Surrogate-model predictions

We ran ML-estimated r2SCAN+rVV10 on P63/mmc NbSe2(0001) on P6/mmm ThIr5(0001) and found that its work of separation W_sep is 2.27 J/m2.
When Sc(0001) deposited on Mo-terminated SrMoO3(001) is calculated with ML-estimated r2SCAN+rVV10 (remark: this method has passed no lab check, and failed one on pairs that react), the work of separation W_sep is 3.42 J/m2.